{"formula": "TlAs(NO₄)₂", "sg": "P3̄, no. 147", "xc": "ML-r2SCAN + spin-orbit coupling", "r2SCAN gap with the coupling [eV]": 3.67}
{"formula": "TlHfS2Br", "sg": "P21/m", "xc": "ML-r2SCAN + spin-orbit coupling", "r2SCAN gap with the coupling [eV]": 1.59}
{"formula": "Mg₂PdO₄", "sg": "P4̄, no. 81", "xc": "ML-r2SCAN + spin-orbit coupling", "r2SCAN gap with the coupling [eV]": 1.54}
{"formula": "C15H15NiO5", "sg": "P-1", "xc": "ML-r2SCAN + spin-orbit coupling", "r2SCAN gap with the coupling [eV]": 1.83}
{"formula": "Sn₁₁H₈ClN₃O", "sg": "P1̄, no. 2", "xc": "ML-r2SCAN + spin-orbit coupling", "r2SCAN gap with the coupling [eV]": 1.15}
{"formula": "Sr₂Cu₂TeSF₂", "sg": "P1, no. 1", "xc": "ML-r2SCAN + spin-orbit coupling", "r2SCAN gap with the coupling [eV]": 1.73}
{"formula": "CaAgSeI", "sg": "R3̄m, no. 166", "xc": "ML-r2SCAN + spin-orbit coupling", "r2SCAN gap with the coupling [eV]": 1.99}
{"formula": "KMgRhF₆", "sg": "Imma, no. 74", "xc": "ML-r2SCAN + spin-orbit coupling", "r2SCAN gap with the coupling [eV]": 1.79}